Properties predicted by machine learning for materials that may not exist (not calculations)

Calculations on CsYMgTe3 in #63 with ML-r2SCAN+rVV10 yield a K_0 of 21.6 GPa.
Calculations on La6TeAsSI4 in #139 with ML-r2SCAN+rVV10 yield a free-carrier plasma frequency of 2.87 eV.
With ML-r²SCAN, we obtain for a-SiO2/a-HfO2 (oxide layer: 75% Sc + 25% Lu) (remark: a learned potential made the glass; this method failed a lab check; the HfO2 is largely crystalline) a threshold voltage shift of -0.145 V.
Calculations on a (021) slab of IrZnGa in #15 with ML-r²SCAN yield a specific surface energy of 1.39 J m⁻².
Calculations on amorphous Sb88La12 oxynitride with 27% N with ML-HSE06 (remark: a learned potential made the glass) yield a predicted E_g (with band tails) of 2.80 eV.
With ML-r²SCAN, we obtain for ScTiPt6 in #123 a free-carrier plasma frequency of 3.58 eV.
With ML-r2SCAN+rVV10 with HSE06 band edges, we obtain for W(110) on MgO(001) (rock salt structure) a φ_Bn of 3.28 eV.
With ML-r²SCAN, we obtain for TmNiGe2 in #63 (remark: 4f levels left out) a predicted E_gap of 0.00 eV.
With ML-r²SCAN, we obtain for the neutral point defect Vac(Ta) in Ca2Ta2O7 in #12 (tantalum-rich environment) an E_form of 14.60 eV.
With ML-r2SCAN with HSE06 band edges, we obtain for the point defect O(N) in Ra3NF3 in #11 (remark: further charges may be stable) a donor level (0/+) above E_v of 2.07 eV.
With ML-r²SCAN, we obtain for a (0001) slab of V3OsW8 in #156 a specific surface energy of 3.54 J m⁻².
Calculations on Si(111) covered by Ni2Ga3, with Cl segregated at the interface with ML-r2SCAN with HSE06 band edges (remark: this method failed a lab check) yield a φ_Bn of 0.50 eV.